Surrogate-model predictions

{"compound": "Cd(0001) on ZrN(001) (rock salt structure)", "method": "ML-estimated r2SCAN+rVV10", "remark": "this method has passed no lab check, and failed one on pairs that react", "separation work [J m-2]": 1.3}
{"compound": "Sr(111)/LaGaO3(100) (orthorhombic perovskite type)", "method": "ML-estimated r2SCAN+rVV10", "remark": "this method failed a lab check: a work of adhesion's change between two substrates", "separation work [J m-2]": 1.9}